{"formula": "rhombohedral Y7Ir6", "sg": "R-3m", "xc": "ML-r²SCAN", "width of hyperbolic range [eV]": 0.000}
{"formula": "tetragonal La6Zn3Ga3Pd4", "sg": "P-4m2", "xc": "ML-r²SCAN", "width of hyperbolic range [eV]": 0.000}
{"formula": "tetragonal Ca3Sm3Y3Ga4Ge10", "sg": "P4mm", "xc": "ML-r²SCAN", "width of hyperbolic range [eV]": 0.000}
{"formula": "CaAg4Al8", "sg": "I4/mmm", "xc": "ML-r²SCAN", "width of hyperbolic range [eV]": 0.000}
{"formula": "Ba3In2Sn9", "sg": "Immm", "xc": "ML-r²SCAN", "width of hyperbolic range [eV]": 0.000}
{"formula": "TaHf", "sg": "Cmcm", "xc": "ML-r²SCAN", "width of hyperbolic range [eV]": 0.000}
{"formula": "Mg4Sc8Mn2Cu4Ir4Au", "sg": "P21/m", "xc": "ML-r²SCAN", "width of hyperbolic range [eV]": 0.000}
{"formula": "Zr3RhZn2", "sg": "P4/mmm", "xc": "ML-r²SCAN", "width of hyperbolic range [eV]": 0.000}
{"formula": "Y2Zr2Al3Ni2Pd2", "sg": "R-3m", "xc": "ML-r²SCAN", "width of hyperbolic range [eV]": 0.000}
{"formula": "tetragonal CuNiCoSnS4", "sg": "P4/nmm", "xc": "ML-r2SCAN+rVV10", "width of hyperbolic range [eV]": 0.000}
{"formula": "tetragonal Ba4ScIn5", "sg": "P4/mmm", "xc": "ML-r²SCAN", "width of hyperbolic range [eV]": 0.000}
{"formula": "monoclinic ordered TiGe0.5Si0.5", "sg": "P21/m", "xc": "ML-r²SCAN", "width of hyperbolic range [eV]": 0.000}
{"formula": "Sr2Pt3Y5", "sg": "Ibam", "xc": "ML-r²SCAN", "width of hyperbolic range [eV]": 0.000}
{"formula": "SrRhAs2", "sg": "Pmma", "xc": "ML-r²SCAN", "width of hyperbolic range [eV]": 0.016}
{"formula": "hexagonal ScCrMg", "sg": "P-62m", "xc": "ML-r²SCAN", "width of hyperbolic range [eV]": 0.000}
{"formula": "orthorhombic Ca3BrAl4", "sg": "Pmmn", "xc": "ML-r²SCAN", "width of hyperbolic range [eV]": 0.094}
{"formula": "MgCu3Al2", "sg": "Immm", "xc": "ML-r²SCAN", "width of hyperbolic range [eV]": 0.000}
{"formula": "Ca8Ag2Sn", "sg": "C2/m", "xc": "ML-r²SCAN", "width of hyperbolic range [eV]": 0.000}
{"formula": "TiZnSn4GeN3", "sg": "Cmmm", "xc": "ML-r²SCAN", "width of hyperbolic range [eV]": 0.392}
{"formula": "tetragonal ScNb2Zn", "sg": "I4/mcm", "xc": "ML-r²SCAN", "width of hyperbolic range [eV]": 0.000}
{"formula": "trigonal Ba2Rh3AgSi4", "sg": "P3m1", "xc": "ML-r²SCAN", "width of hyperbolic range [eV]": 0.000}
{"formula": "orthorhombic Pt2Ni3Sn", "sg": "Cmmm", "xc": "ML-r²SCAN", "width of hyperbolic range [eV]": 0.000}
{"formula": "orthorhombic Er3Pd3Ga8", "sg": "Immm", "xc": "ML-r²SCAN", "width of hyperbolic range [eV]": 0.000}
{"formula": "monoclinic Re8OsIr", "sg": "C2/m", "xc": "ML-r²SCAN", "width of hyperbolic range [eV]": 0.000}